{"compound": "rhombohedral NbIr7Pd7W", "space_group": "R3", "method": "ML-r²SCAN", "negative of the ratio of the real to the imaginary part of the permittivity at 633 nm": 0.37}
{"compound": "orthorhombic LaMg6Bi6", "space_group": "Immm", "method": "ML-r²SCAN", "negative of the ratio of the real to the imaginary part of the permittivity at 633 nm": 0.01}
{"compound": "Mg3Ta5Mn3Pd9", "space_group": "Pmmn", "method": "ML-r²SCAN", "negative of the ratio of the real to the imaginary part of the permittivity at 633 nm": 0.11}
{"compound": "orthorhombic SrMg6In6", "space_group": "Immm", "method": "ML-r²SCAN", "negative of the ratio of the real to the imaginary part of the permittivity at 633 nm": 0.79}